Machine-learning estimates, not calculations

## P42/mnm MoO2(001)/P-3m1 MgI2(0001) junction
surrogate r2SCAN+rVV10 results
remark: this method failed a lab check: work of separation
work of separation (WoS): 0.3 J/m²

## Pm-3m BaNbO3(110) on Cmcm KCuO2(010)
surrogate r2SCAN+rVV10 results
remark: this method failed a lab check: work of separation
work of separation (WoS): 0.5 J/m²

## F-43m InP(100)/F-43m GaSb(100) junction
surrogate r2SCAN+rVV10 results
work of separation (WoS): 2.8 J/m²

## P-6m2 ZrTe(10-10)/F-43m HoNiSb(110) junction
surrogate r2SCAN+rVV10 results
remark: this method failed a lab check: work of separation
work of separation (WoS): 1 J/m²

## Fm-3m Ag(110)/Pm-3m Ni3Si(110) junction
surrogate r2SCAN+rVV10 results
work of separation (WoS): 3.2 J/m²

## C2/m Ni3Sn4(20-1)/P4/mmm CuAu(110) junction
surrogate r2SCAN+rVV10 results
work of separation (WoS): 2.2 J/m²

## P-6m2 LiPd(10-11)/Pm-3m ScPt3(111) junction
surrogate r2SCAN+rVV10 results
work of separation (WoS): 3.1 J/m²

## P41212 TeO2(101) on P42/mnm NiF2(100)
surrogate r2SCAN+rVV10 results
work of separation (WoS): 0.6 J/m²